# Machine-learning estimates for real and hypothetical materials

## Sc2Pu4O11 (C2/c)
ML-HSE06, on the structure from r²SCAN results
high-frequency dielectric constant (HSE06): 4.95

## ScCuZn2 (F-43m), (110) surface
ML-r²SCAN results
work function φ: 3.98 eV

## ML Sb2Te3/Sb (0001) interface
ML-r²SCAN+rVV10 results
unrelaxed interfacial cleavage energy: 0.32 J m-2

## a-Si0.55Ta0.31Al0.14O2.08
ML-r²SCAN results
remark: a learned potential made the glass
energy of formation per atom: -2.94 eV/atom

## AlBe5Ni12Si6 (P3), (10-11) face
ML-r²SCAN results
surface formation energy: 2.16 J m-2

## rhombohedral KLaTe2 (0001)/tetragonal CuGaTe2 (110) interface
ML-r²SCAN+rVV10 with HSE06 band edges results
valence band discontinuity ΔEv (positive if higher in KLaTe2): 0.96 eV

## amorphous titanium lanthanum calcium oxynitride (Ti0.7La0.24Ca0.06O1.279N0.361)
ML-r²SCAN+rVV10 results
remark: a learned potential made the glass
ΔE_form: -3.07 eV/atom

## Pt3Sc on amorphous Al2O3 with 4.5 O/nm² between them
ML-r²SCAN results
remark: a learned potential made the glass; this method failed a lab check
metal gate effective work function: 5.40 eV